crystal	symmetry	method	ε(0)
tetragonal HgNa<sub>4</sub>S<sub>8</sub>Si<sub>2</sub>Zn	I-42m, tetragonal	ML-r²SCAN	10.7